Task: estimate the ML-HSE06 result for yttrium gallium nitride (Y4Ga2N) (I4/mmm, tetragonal).
Answer: estimated VBM–CBM gap 0.00 eV

Q: What does ML-HSE06 give for bismuth nickel fluoride (Bi2NiF11) (P-1, triclinic)?
A: The estimated VBM–CBM gap is 1.32 eV.

Task: estimate the ML-HSE06 result for sodium indium plutonium iodide (Na2InPuI6) (R3, rhombohedral).
Answer: estimated VBM–CBM gap 2.20 eV

Q: What does ML-HSE06 give for SiAs2H10C2S (P-1, triclinic)?
A: The estimated VBM–CBM gap is 4.15 eV.

Task: estimate the ML-HSE06 result for AuN5O14 (P2_1/c, monoclinic).
Answer: estimated VBM–CBM gap 3.69 eV

Task: estimate the ML-HSE06 result for Cd3H5F (P2/m).
Answer: estimated VBM–CBM gap 2.19 eV

Task: estimate the ML-HSE06 result for Na12V4O15(O2) (Pm).
Answer: estimated VBM–CBM gap 4.50 eV

Task: estimate the ML-HSE06 result for Sb3H8C9N2Cl4 (C2/c, monoclinic).
Answer: estimated VBM–CBM gap 2.13 eV

Task: estimate the ML-HSE06 result for nickel lutetium sulfide (NiLu4S3) (P6_3/mmc, hexagonal).
Answer: estimated VBM–CBM gap 0.00 eV

Task: estimate the ML-HSE06 result for Mn2PdPt4Cu intermetallic (P4mm, tetragonal).
Answer: estimated VBM–CBM gap 0.00 eV

Task: estimate the ML-HSE06 result for CeGeI11Li2 (C2/m, monoclinic).
Answer: estimated VBM–CBM gap 0.65 eV

Task: estimate the ML-HSE06 result for thallium manganese fluoride (Tl3MnF8) (C222, orthorhombic).
Answer: estimated VBM–CBM gap 2.17 eV